Output of a DFT surrogate for real and hypothetical materials.

crystal	symmetry	case	method	k_L (no isotope scattering) [W/m·K]
ZnIn2SeS3	P2/m	absolute temperature 300 K	ML-r²SCAN+rVV10	6